{"compound": "P63mc BeO(10-10) on Fd-3m Ge(100), fit 2", "method": "ML-r2SCAN+rVV10 with HSE06 band edges", "band offset VBM(film) − VBM(substrate) [eV]": -4.60}